Cu2GeTe3(010) on CuCl(110) was studied in ML-r2SCAN+rVV10 with HSE06 band edges (remark: this method failed a lab check), where its electron barrier equals 1.43 eV.